Surrogate-model predictions for materials that may not exist (not simulated directly)

With ML-r2SCAN+rVV10, we obtain for Cu2HgSnTe2S2 (C2) a plasma frequency of 0.48 eV.
With ML-DFT-r2SCAN, we obtain for Cu2AgAu6 (C2/m) a plasma frequency of 7.57 eV.
With ML-r2SCAN+rVV10, we obtain for Ba6EuPS2I6 (P-3m1) a plasma frequency of 0.45 eV.
Calculations on La3Mg3Pd4Pt2 (Imm2) with ML-DFT-r2SCAN yield a plasma frequency of 3.33 eV.
Calculations on Zn$_2$Pd$_3$Hf$_2$ (C2/m, #12) with ML-DFT-r2SCAN yield a plasma frequency of 3.65 eV.
With ML-DFT-r2SCAN, we obtain for In$_3$TiPd$_4$Sr$_2$ (P-4m2, #115) a plasma frequency of 2.89 eV.
Calculations on Sn$_2$Pd$_4$Ga$_3$ (P-3m1, #164) with ML-DFT-r2SCAN yield a plasma frequency of 5.96 eV.
With ML-r2SCAN, from the Fermi surface, we obtain for HfLaAs$_2$ (R-3m, #166) a mean free-carrier plasma frequency ω$_{pl}$ of 4.53 eV.